Machine-learning estimates for real and hypothetical materials.

| Crystal | Space group | Case | Theory | Remark | Ionization potential (IP) [eV] |
|---|---|---|---|---|---|
| AgDySrS3 (001) surface | Cmcm, No. 63 | from the bulk band edges | ML-HSE06 | 4f levels left out | 5.56 |